Surrogate-model predictions for possibly hypothetical materials (not simulated directly)

trisodium niobate [Pmn2₁] / ML-r²SCANh / static dielectric constant 4.98
amorphous 33.3La₂O₃–42.7TiO₂–24HfO₂ (mol%) / ML-r²SCAN with HSE06's shift (remark: a learned potential made the glass; this method failed a lab check) / predicted Tauc gap 4.63 eV
1L-arsenene in contact with Pd(110) / ML-r²SCAN+rVV10 / unrelaxed work of separation 2.64 J/m²
Ca2MgGe2 [P4/mbm], (201) surface / ML-r2SCAN meta-GGA / work function 3.48 eV
copper aluminium disulphide(110) surface [I4̄2d] / ML-r²SCAN+rVV10 / ionization potential 5.70 eV
BaHf15O31 [P1] / ML-r2SCAN meta-GGA / hole mass 5.3 m_e
amorphous Sb₃₅Nb₃₀Se₃₅ / ML-r²SCAN+rVV10 (remark: a learned potential made the glass) / formation energy -0.37 eV/atom
strontium lanthanum protactinium phosphide (Sr₂LaPaP₄) [P2/m], vacancy on the P sublattice / ML-r²SCAN with HSE06 band edges (remark: further charges may be stable) / transition level above valence band (+1/0) 0.78 eV
a-In₀.₇Ti₀.₃ON₀.₄₃/Ge insulator-semiconductor interface / ML-r²SCAN with hybrid band edges (remark: a learned potential made the glass; this method failed a lab check) / electron barrier -0.07 eV
amorphous Zr45Ti45Sr10 oxide / ML-r²SCAN+rVV10 (remark: a learned potential made the glass) / formation energy -3.50 eV/atom
LiRa2ReO6 [C2/c], at 300 K / ML-r2SCAN meta-GGA / isotopically pure lattice thermal conductivity 1.80 W/(m K)
NbMnRu [Pnma] / ML-r2SCAN meta-GGA / bulk modulus 182 GPa